Machine-learning estimates, not calculations

Formula & Symmetry & System & Functional & Result \\
\hline
GaAs & F-43m & I hopping via vacancies, zinc-blende, on As's site, paired with a vacancy of As, charge +1 & ML-estimated HSE06 & hopping barrier for long-range diffusion 2.88 eV \\
monoclinic ZrO2 & P21/c & S_O substitution beside a Ga atom occupying a Zr site & ML-predicted HSE06 & binding energy (positive if they attract) (Ga_Zr(-1) + S_O(+2) → Ga_Zr–S_O(+1)) 1.82 eV \\